The numbers that follow are not calculations or measurements: all are machine-learned estimates of what the specified method would give. Some random noise has been added.

Property: association energy (energy released on pairing, with all species neutral); system: a defect pair in bixbyite Sc2O3 with the Li interstitial next to interstitial Pd; ML-estimated HSE06 value: 1.2 eV.
We report the ML-estimated r2SCAN energy of segregation (dopant at the optimal interface site minus dopant in the semiconductor) for an interstitial vanadium atom at the buried interface of ScZn (relaxed from COD 1527719)-covered Si(001) (remark: an idealized interface) as -2.85 eV.
The ML-estimated r2SCAN+rVV10 prediction for the relaxed work of separation (cost per unit area of detaching the film, with the impurity on the more favourable face) of TaN-ended ε-Fe2N-type Ta2N(-12-11) covered first with 5.9 atoms/nm² of H and then with Sr(111) (remark: this method has passed no lab check, and failed one on pairs that react) is 1.5 J/m2.
Modelling zircon, ZrSiO4 with one S atom in place of a host O atom sitting right next to the Zr_i defect with ML-estimated HSE06, one finds that the pair binding energy (energy of the isolated neutral defects minus that of the neutral pair) is 0.4 eV.
If ML-estimated r2SCAN is used for the Zr5Ge3/Si(110) interface with an extra Li atom between lattice sites (remark: an idealized interface), the resulting interface segregation energy (lowest-energy interface site minus semiconductor bulk site) is -0.80 eV.
The ML-estimated HSE06 number for the binding energy (drop in energy from two distant neutral defects to one neutral pair) of a defect pair in SiGe, ordered as zinc blende (the real alloy is random) with an interstitial Ta atom next to the Sb-on-Si substitution is 0.06 eV.
The capture energy (drop in energy on adding one neutral interstitial to the neutral cluster) obtained with ML-estimated HSE06 for the Na_i defect held at the Se3V complex in Ge (Fd-3m) is 1.5 eV.
The value we adopt for the ML-estimated r2SCAN minimum segregation energy (interface minus semiconductor interior, at the most favourable site) of YSb on Ge(001) with one Cr atom in an interstitial position at the interface (remark: an idealized interface) is about -1.28 eV.
For the Ge vacancy in the first coordination shell of a single Cd atom replacing Ge in SiGe, the ML-estimated HSE06 neutral-state binding energy is 1.8 eV.
ML-estimated r2SCAN+rVV10 puts the work of adhesion (energy per area to part the interface into relaxed surfaces, leaving the impurity where the energy is lower) for the Ru(0001)-on-TaN(10-10) (tungsten carbide structure) interface carrying S at 8.3 atoms per nm² (remark: this method has passed no lab check, and failed one on pairs that react) at about 0.4 J/m².
[ML-estimated HSE06] The pair binding energy (neutral charge states, negative if unbound) for an extra Li atom between lattice sites and Mn substituting for Si side by side in Si is 1.6 eV.
